These calculated values have been blurred a little, so none is exact

Formula & Space group & System & Functional & Energy of the +1/0 transition above the valence band top [eV] \\
\hline
HfO2 & Pca21 & nearest-neighbour configuration of F occupying one O site and the Sc_Hf substitutional defect & approximate HSE06 & 0.64 \\